Machine-learning estimates, not calculations

We ran estimated HSE06 on an interstitial K atom directly beside a single S atom replacing O in monoclinic HfO2 and found that its binding energy with the Fermi level at the conduction band's bottom is 0.39 eV. When the Li_Si-V_Si complex in Si2N2O [Cmc21] is calculated with estimated HSE06, the fixed-charge binding energy (q = -3) is 1.03 eV.